Estimates, from a fitted model

For each compound: ML-estimated bandgap [eV]; ML-estimated modulus of rigidity [GPa]; ML-estimated melting point [kelvins]
HoSb5O14 | 3.82, 70, 1610
Cd12Si17(B4Se29)2 | 2.52, 17.6, 1051
Na2.55K0.45As | 0.95, 14.3, 1042
AgSbO2 | 2.56, 17.5, 944
P2S2O9 | 6.02, 22.4, 548
BaTiS0.45O2.55 | 2.25, 62, 1769
Ce0.5Ti0.5O2 | 2.91, 72, 2086
I5PdRb3 | 1.27, 4.56, 696